Machine-learning estimates, not calculations

crystal & case & method & remark & result \\
\hline
θ-alumina & defect pair of beryllium at the aluminum position and beryllium at the aluminum position & ML-HSE06 & shallow levels aren't counted & double donor level (+2/+1) above E_v 0.02 eV \\
monoclinic hafnium oxide & vanadium hopping between interstitial positions, +2 charge state & ML-r2SCAN & - & migration barrier 2.95 eV \\